Estimated by a model fitted to DFT

Hf2Si(001) [I4/mcm]/LaP(100) [Fm-3m] interface by ML-predicted r2SCAN+rVV10 (remark: this method failed a lab check: work of separation) => work of separation W_sep 2.51 J/m^2
V3Ge(111) [Pm-3n]/NaErS2(0001) [R-3m] interface by ML-predicted r2SCAN+rVV10 (remark: this method failed a lab check: work of separation) => work of separation W_sep 1.27 J/m^2
Pm-3m ZrRh3(110) on Pnma Sr3SiO(100) by ML-predicted r2SCAN+rVV10 (remark: this method failed a lab check: work of separation) => work of separation W_sep 2.55 J/m^2
Pnma GdAlO3(100) on P4/nmm SrHCl(001) by ML-predicted r2SCAN+rVV10 => work of separation W_sep 0.36 J/m^2